Machine-learning estimates, not calculations

hexagonal V2AlC(10-10)/cubic MgPd(110) by ML-estimated r2SCAN+rVV10 → work of separation (WoS) 1.8 J/m²
interface between Zr(0001) and ZnF2(100) by ML-estimated r2SCAN+rVV10 (remark: this method has passed no lab check, and failed one on pairs that react) → interfacial cleavage energy 2.9 J/m²
P63/mcm Nb5N6(0001) on P63/mmc MgMoN2(0001) by ML-estimated r2SCAN+rVV10 (remark: this method failed a lab check: work of separation) → work of separation (WoS) 1.4 J/m²
Fd-3m PrPt2(110) on Fd-3m ZrW2(100) by ML-estimated r2SCAN+rVV10 → work of separation (WoS) 4.4 J/m²
interface between Fe(110) and MoC(10−10) by ML-estimated r2SCAN+rVV10 (remark: this method has passed no lab check, and failed one on pairs that react) → interfacial cleavage energy 5.6 J/m²
orthorhombic NiGe(011)/L12 NbIr3(110) by ML-estimated r2SCAN+rVV10 → work of separation (WoS) 3.8 J/m²
Pm-3m ScRh3(100) on R-3c LaCuO3(01-12) by ML-estimated r2SCAN+rVV10 → work of separation (WoS) 6 J/m²
P21/m Nb2Se3(10-1) on R-3m HgIn(01-12) by ML-estimated r2SCAN+rVV10 → work of separation (WoS) 0.6 J/m²